Formula  Space group  System  Method  Four phonon percent of heat carrying phonons scattering
ceric oxide (CeO2)  Pca21, no. 29  at a temperature of 300 K  ML-r²SCAN  4.8
RaTeO4  Cmmm, no. 65  at a temperature of 300 K  ML-r²SCAN  11
BaIn2O4  Ama2, no. 40  at a temperature of 300 K  ML-r²SCAN  17
Lu2HfO5  C2/c, no. 15  at a temperature of 300 K  ML-r²SCAN  8
FeHfO3  R-3, no. 148  at a temperature of 300 K  ML-r2SCAN+U  6
Ac2NBr2Cl  Ibam, no. 72  at a temperature of 300 K  ML-r2SCAN+rVV10  10
BaAlFe4P11  P1, no. 1  at a temperature of 300 K  ML-r²SCAN  3.6
Na4BeP2  P3m1, no. 156  at a temperature of 300 K  ML-r2SCAN+rVV10  13
Ba3In3N5  P-1, no. 2  at a temperature of 300 K  ML-r²SCAN  11
BaZnMgP2  Cmc21, no. 36  at a temperature of 300 K  ML-r2SCAN+rVV10  7
Zn3Cd2Hg3Se8  Pc  at 300 K  ML-r2SCAN+rVV10  31
Ag2PrAlTe4  I-4, no. 82  at a temperature of 300 K  ML-r2SCAN+rVV10  27
KBiZrS4  Imma, no. 74  at a temperature of 300 K  ML-r²SCAN  10
lithium hexatitanate (Li2Ti6O13)  C2/m, no. 12  at a temperature of 300 K  ML-r²SCAN  12
MgCeSe3  P21/m, no. 11  at a temperature of 300 K  ML-r2SCAN+rVV10  9
CaCd(CO3)2  R-3, no. 148  at a temperature of 300 K  ML-r²SCAN  15
Sr2YOsO6  P21, no. 4  at a temperature of 300 K  ML-r²SCAN  9
MnTc(BO3)2  R-3  at 300 K  ML-r2SCAN+U  4.5
BNbO4  P2/c  at 300 K  ML-r²SCAN  3.4
CsNaS  P4/nmm, no. 129  at a temperature of 300 K  ML-r2SCAN+rVV10  12
BaLa3Nb4Cu3O17  P-3m1  at 300 K  ML-r²SCAN  15
ScTiO3  Pnma, no. 62  at a temperature of 300 K  ML-r2SCAN+U  12
Li6MoN4  P42/nmc  at 300 K  ML-r²SCAN  3.6
AlV2Ni6SbO13  P-1, no. 2  at a temperature of 300 K  ML-r2SCAN+U  3.2
potassium tetratitanate (K2Ti4O9)  P63/m, no. 176  at a temperature of 300 K  ML-r²SCAN  14
YCrCd2SiO5  P21  at 300 K  ML-r²SCAN  15
K4Ru2SBr10  P4mm, no. 99  at a temperature of 300 K  ML-r2SCAN+rVV10  18
Ba3Zn2O5  P4/mmm, no. 123  at a temperature of 300 K  ML-r²SCAN  10
RbPrTe4  P4/nbm, no. 125  at a temperature of 300 K  ML-r2SCAN+rVV10  7
CoCTeO5  Pbca, no. 61  at a temperature of 300 K  ML-r²SCAN  9
CaInAlO4  I4mm  at 300 K  ML-r²SCAN  11
SrGaP9  I4/mmm, no. 139  at a temperature of 300 K  ML-r2SCAN+rVV10  14